melt-quenched amorphous Sr-Si-O-N (cation ratio Sr:Si = 56:44, N/(N+O) = 0.4) by ML-DFT-r2SCAN (remark: a learned potential made the glass) => energy of formation per atom -2.32 eV atom⁻¹
Mn$_3$Ti$_2$O$_8$ (manganese titanium oxide) in C2/m, no. 12 by ML-r2SCAN+U => bulk elastic modulus 137 GPa
NbSbO$_5$ in C2/c, no. 15 by ML-DFT-r2SCAN => ε$_s$ 30.2
Ru$_3$GaGeAs in Amm2, no. 38, (1 0 0) facet by ML-DFT-r2SCAN => work function Φ 4.67 eV
ZnO(10$\bar{1}$0) with a HfAl$_3$ overlayer by ML-r2SCAN with HSE06 band edges (remark: this method failed a lab check) => electron Schottky barrier -0.40 eV
melt-quenched amorphous Ga–Ge–Si–Te–Se (18 at.% Ga, 13 at.% Ge, 19 at.% Si, 45 at.% Te and 5 at.% Se) by an ML model of a learned potential => density 4.67 g/cm3
LiUGe$_2$Bi$_4$RhSe$_{13}$ in Cmcm, no. 63 by ML-r2SCAN+rVV10 => effective mass of holes 2.48 mₑ
BeO(10$\bar{1}$0) grown on SiS$_2$(100) by ML-r2SCAN+rVV10 with HSE06 band edges => VBO (BeO relative to SiS$_2$) -1.46 eV